amorphous Si82La12Y6 oxide
functional: an ML model of a learned potential
mass density: 2.84 g/cm³

SnAl electrode on ZrO2
functional: ML-DFT (r2SCAN)
remark: a learned potential made the glass; this method failed a lab check
gate electrode EWF: 3.74 eV

AuCu3 on ZnS(110)
functional: ML-DFT (r2SCAN)
interfacial energy: 1.12 J/m^2

YZn2In [Pmma], Zn and In on each other's sites, charge: 0
functional: ML-DFT (r2SCAN)
total energy change on exchanging the positions of two nearby atoms: 0.49 eV

rhombohedral Bi(0001) grown on rhombohedral Bi2Se3(0001), lattice match 2
functional: ML-r²SCAN+rVV10
remark: this method failed a lab check
separation work: 0.34 J/m^2

ZnTbCsSe3 [Cmcm], Pm on the Zn site, optimal growth conditions for forming the defect
functional: ML-r²SCAN+rVV10 with HSE06 band edges
remark: further charges may be stable
defect formation enthalpy with the Fermi energy at midgap: 1.52 eV

monolayer HfS2 on an Ir(111) electrode
functional: ML-r²SCAN+rVV10 with HSE06 band edges
remark: this method failed a lab check
E_c − E_F at the interface: 0.58 eV

LuV6Co4Zn2 [Immm]
functional: ML-DFT (r2SCAN)
shear elastic modulus: 68 GPa

Pnma BaCl2(101) on Pmn21 Te2SO7(110), fit 2
functional: ML-r²SCAN+rVV10 with HSE06 band edges
valence band step from Te2SO7 to BaCl2: -0.01 eV

Ir2Sn2ZnNb3Ti4 [Cmce]
functional: ML-DFT (r2SCAN)
estimated bandgap: 0.00 eV

Zn6Si3Ni2Au4S20 [P63/mmc]
functional: ML-r²SCAN and r²SCAN+rVV10
static dielectric constant ε_0: 9.4

bcc V, dilute S dopant
functional: ML-DFT (r2SCAN)
heat of solution with respect to the pure elemental solute: -1.46 eV

BiSnCs [Imm2], neutral missing Cs atom, cesium-rich environment
functional: ML-r²SCAN+rVV10
energy of formation: 2.25 eV

RuFeIn5La5 [C2/m]
functional: ML-DFT (r2SCAN)
ħω_p: 2.02 eV

amorphous Si72Y16Sr12 oxynitride with 37% N
functional: ML-DFT (r2SCAN)
remark: a learned potential made the glass
energy of formation per atom: -2.37 eV per atom

ordered Mg0.8Zn0.2O [R3m]
functional: ML-r²SCAN+rVV10
conduction-band effective mass: 0.37 m0

Mn3Si2Te6 [P-31c]
functional: ML-DFT (r2SCAN)
B_0: 38.0 GPa

Sr2ZnTe3 [Cc], neutral missing Te atom, tellurium-rich environment
functional: ML-r²SCAN+rVV10
energy of formation: 3.22 eV

Sc5S7 [P-1], paired Sc-on-S and S-on-Sc antisites, charge: 0
functional: ML-r²SCAN+rVV10
total energy change on exchanging the positions of two nearby atoms: 7.47 eV

monolayer SnS2 on a HfSiS electrode
functional: ML-r²SCAN+rVV10 with HSE06 band edges
remark: this method failed a lab check
E_c − E_F at the interface: 0.25 eV

face-centered cubic Pt(111) grown on P-AuBr(001)
functional: ML-r²SCAN+rVV10
remark: this method failed a lab check
separation work: 0.55 J/m^2

CrKP2Se5S2 [R3]
functional: ML-r²SCAN+rVV10
conduction-band effective mass: 3.1 m0

a-SiO2/a-HfO2 heterostructure with a ternary oxide interlayer of 50 cation% Lu and 50 cation% Nb at a cation sheet density of 10.9×10¹⁴ cm⁻²
functional: ML-DFT (r2SCAN)
remark: a learned potential made the glass; this method failed a lab check; the HfO2 is largely crystalline
threshold voltage shift ΔV_th: -0.066 V

amorphous tellurium-sulfur (85 at.% Te and 15 at.% S)
functional: ML-DFT (r2SCAN)
remark: a learned potential made the glass
static dielectric constant ε_0: 36.5